Bi(0001) on NaTaO3(010) (orthorhombic perovskite structure); ML-r2SCAN+rVV10 with HSE06 band edges; n-type SBH 1.12 eV
amorphous Ni75Zr18Cu7; ML-r2SCAN (remark: a learned potential made the glass); ΔE_form -0.18 eV atom⁻¹
amorphous S-Te-La (35 at.% Te and 27 at.% La, balance S); ML-r2SCAN with HSE06's shift (remark: a learned potential made the glass; this method failed a lab check); predicted Eg (Tauc) 1.44 eV
orthorhombic NiSi (011) contact on rhombohedral Ga₇Te₁₀ (011̄2); ML-r2SCAN+rVV10 with HSE06 band edges (remark: this method failed a lab check); n-type SBH 0.83 eV
In₀.₆₈₇₅Al₀.₂₅Ga₀.₀₆₂₅As₀.₅P₀.₅–In₀.₂₅Al₀.₁₂₅Ga₀.₆₂₅P heterointerface on a (001) GaAs substrate; ML-HSE06+SOC (remark: this method failed a lab check); conduction band offset (In₀.₂₅Al₀.₁₂₅Ga₀.₆₂₅P relative to In₀.₆₈₇₅Al₀.₂₅Ga₀.₀₆₂₅As₀.₅P₀.₅) 0.24 eV
Ti₃NbTc₄ (space group I4/mmm); ML-r2SCAN; predicted VBM–CBM gap 0.00 eV
PdRu/Al₂O₃; ML-r2SCAN (remark: a learned potential made the glass; this method failed a lab check); effective workfunction Φ_eff 4.74 eV
Cu₂InGaSe₄ (space group I4̄); ML-HSE06; predicted VBM–CBM gap 1.07 eV
GaAs/ZnS0.6875Se0.0625Te0.25 on GaAs(001); ML-HSE06+SOC (remark: this method failed a lab check); valence band offset (GaAs relative to ZnS₀.₆₈₇₅Se₀.₀₆₂₅Te₀.₂₅) 0.66 eV
(101̄1) YGaB surface (space group P6̄m2); ML-r2SCAN; work function Φ 3.59 eV
C₂₆H₂₈O₄ (space group P1̄); ML-HSE06; ε_inf 2.82
As₁₀H₁₂F₆NO₂P (space group P1̄); ML-r2SCAN+rVV10; hole effective mass 3.6 mₑ
KHoO2 (space group R-3m), Ba on K's site, in the growth that favours it most; ML-r2SCAN with HSE06 band edges (remark: further charges may be stable); formation energy with the Fermi level at midgap -0.45 eV
NaAlSn₅ (space group P2₁); ML-r2SCAN+rVV10; lattice contribution to the thermal conductivity at 300 K (directional average, single isotope per element, r2SCAN + BTE) 1.20 W/m-K
Ti₈Co₂C₃N₂ (space group Cmcm); ML-r2SCAN; electron-phonon resistivity at 300 K 62 μΩ·cm
Ta₃Zr/HfO₂; ML-r2SCAN (remark: a learned potential made the glass; this method failed a lab check); effective workfunction Φ_eff 3.60 eV
Fm-3m NbN(100) on Pnma CaSc2O4(001); ML-r2SCAN+rVV10 with HSE06 band edges (remark: this method failed a lab check); n-type SBH 1.12 eV
SrTiN₂ (space group P4/nmm), for T = 300 K; ML-r2SCAN; phonon thermal conductivity of the isotopically pure crystal 10.8 W/m-K
ScZr4N5 (space group I4/m), (100) surface; ML-LDA; specific surface energy 2.15 J m-2
LaGa₃O₄I₄ (space group Amm2); ML-r2SCAN+rVV10; electron effective mass 0.42 mₑ
TiFeNiSn (space group F4̄3m); ML-r2SCAN; plasma frequency 2.86 eV
WIr/ZnSe (001); ML-r2SCAN; interface energy per unit area 1.79 J m-2
single-layer Sb₂Te₃/Ta₂Se interface; ML-r2SCAN+rVV10; unrelaxed work of separation W_sep 0.31 J m-2
V₂MnRh (space group F4̄3m); ML-r2SCAN; plasma frequency 2.64 eV